Machine-learning estimates, not calculations

[estimated HSE06 hybrid DFT] rhombohedral LaAlO3 in R-3c, Ge on Al's site next to Zn on La's site: binding energy (positive if they attract) (Ge_Al(+1) + Zn_La(+1) → Ge_Al–Zn_La(+2)) = 0.03 eV
[ML-estimated HSE06 hybrid DFT] HfZrO4 in Pc, Ti_Zr–Mn_i pair, an ordered alloy: binding energy (positive if they attract) (Ti_Zr(-1) + Mn_i(-1) → Ti_Zr–Mn_i(-2)) = 0.3 eV
[estimated HSE06 hybrid DFT] β-Ga2O3 in C2/m, P on Ga's site next to interstitial Ga: binding energy (positive if they attract) (P_Ga(0) + Ga_i(+1) → P_Ga–Ga_i(+1)) = 1.63 eV
[estimated HSE06 hybrid DFT] InP, Be_In–Sr_In pair: binding energy (positive if they attract) (Be_In(-1) + Sr_In(+1) → Be_In–Sr_In(0)) = 0.71 eV
[ML-estimated HSE06 hybrid DFT] bixbyite In2O3 in Ia-3, Ga_In–V_O pair: binding energy (positive if they attract) (Ga_In(0) + v_O(+2) → Ga_In–v_O(+2)) = 0.49 eV
[ML-estimated HSE06 hybrid DFT] rutile TiO2 in P42/mnm, Mg on Ti's site next to interstitial F: binding energy (positive if they attract) (Mg_Ti(-2) + F_i(+1) → Mg_Ti–F_i(-1)) = 0.64 eV
[ML-HSE06 hybrid DFT] beta-Si3N4 in P63/m, Sb on Si's site next to Sr on Si's site: binding energy (positive if they attract) (Fermi level at the conduction band's bottom) = -1.26 eV
[ML-estimated HSE06 hybrid DFT] tetragonal rutile SnO2, Mg_Sn–Cu_i pair: binding energy (positive if they attract) (Mg_Sn(-2) + Cu_i(+2) → Mg_Sn–Cu_i(0)) = 2.63 eV
[estimated HSE06 hybrid DFT] GaN, Ge_Ga–Ta_Ga pair: binding energy (positive if they attract) (Ge_Ga(+1) + Ta_Ga(0) → Ge_Ga–Ta_Ga(+1)) = 0.08 eV
[surrogate HSE06 hybrid DFT] α-quartz SiO2, K_Si–H_i pair: binding energy (positive if they attract) (K_Si(-2) + H_i(+1) → K_Si–H_i(-1)) = 4.06 eV
[surrogate HSE06 hybrid DFT] monoclinic ZrO2, C_O–K_i pair: binding energy (positive if they attract) (C_O(+4) + K_i(+1) → C_O–K_i(+5)) = -0.23 eV
[surrogate HSE06 hybrid DFT] InGaZnO4 in P2/m, Na_Ga–Sn_Zn pair, an ordered alloy: binding energy (positive if they attract) (Fermi level at the valence band's top) = 0.18 eV
[ML-estimated HSE06 hybrid DFT] diamond-cubic Ge in Fd-3m, Al on Ge's site next to interstitial Cl: binding energy (positive if they attract) (between neutral defects) = 1.53 eV
[ML-predicted HSE06 hybrid DFT] h-BN in P63/mmc, Ba_B–Sn_B pair: binding energy (positive if they attract) (Ba_B(-1) + Sn_B(0) → Ba_B–Sn_B(-1)) = 0.79 eV
[estimated HSE06 hybrid DFT] CdTe, As_Te–Co_i pair: binding energy (positive if they attract) (As_Te(-1) + Co_i(+1) → As_Te–Co_i(0)) = 0.57 eV
[ML-estimated HSE06 hybrid DFT] C-type Sc2O3, Cr_i–Cr_i pair: binding energy (positive if they attract) (between neutral defects) = 1.02 eV
[ML-estimated HSE06 hybrid DFT] α-Al2O3 in R-3c, Be_Al–O_i pair: binding energy (positive if they attract) (between neutral defects) = 1.6 eV
[surrogate HSE06 hybrid DFT] hexagonal La2O3, Fe_i–N_i pair: binding energy (positive if they attract) (Fe_i(-2) + N_i(-1) → Fe_i–N_i(-3)) = 0.34 eV
[ML-HSE06 hybrid DFT] m-HfO2, Na_Hf–Si_O pair: binding energy (positive if they attract) (Fermi level at mid-gap) = 4.05 eV
[ML-predicted HSE06 hybrid DFT] GaAs, P_Ga–Te_As pair: binding energy (positive if they attract) (Fermi level at mid-gap) = 0.22 eV
[ML-HSE06 hybrid DFT] tetragonal SrTiO3 in I4/mcm, C_O–Sn_Ti pair: binding energy (positive if they attract) (C_O(0) + Sn_Ti(0) → C_O–Sn_Ti(0)) = 0.13 eV
[estimated HSE06 hybrid DFT] 2H-WS2 in P63/mmc, Ta on W's site next to Zr on W's site: binding energy (positive if they attract) (Ta_W(-1) + Zr_W(0) → Ta_W–Zr_W(-1)) = -0.05 eV
[ML-predicted HSE06 hybrid DFT] Si, V_Si–Cu_i pair: binding energy (positive if they attract) (between neutral defects) = 2.01 eV
[ML-predicted HSE06 hybrid DFT] 4H-SiC in P63mc, B_C–Mo_C pair: binding energy (positive if they attract) (between neutral defects) = 2.29 eV